About these data: all values are estimated by a machine-learned model of the named method and are neither calculated nor measured. Some random noise has been added.

Result for the Sn-vacancy pair (SnSi–VSi) in zinc-blende Si0.5Ge0.5 (an ordered alloy), estimated HSE06 level, binding energy (positive if they attract) (between neutral defects): 0.7 eV.
The estimated r2SCAN functional places the separation energy per unit area (after relaxation, impurity kept on the side that minimizes the energy) for a layer of In(101) on a substrate of ScPO<sub>4</sub>(100) with a sheet density of 7.9e14 C atoms per cm² sandwiched between them (remark: not checked against measurements) at 0.0 J m⁻².
What does estimated r2SCAN give for the bulk-to-interface transfer energy (dopant energy at the best interface site minus that in the semiconductor) of the MoAl<sub>5</sub> (relaxed from COD 1522874)/Si(111) interface with C at an interstitial site (remark: an idealized interface)? about -3.6 eV.
In this work, the binding energy (positive if they attract) (between neutral defects) for F on Ge's site next to interstitial Mo in diamond-cubic Ge (Fd-3m) at the estimated HSE06 level is 2.6 eV.
Estimated r2SCAN+rVV10 puts the relaxed work of separation (impurity left on the energetically preferred surface) for Nb(110) in contact with Ta-terminated Ta<sub>2</sub>B(001) across an interface containing Mg impurities at 7.5e14 cm⁻² (remark: this method has passed no lab check, and failed one on pairs that react) at 2.05 J m⁻².
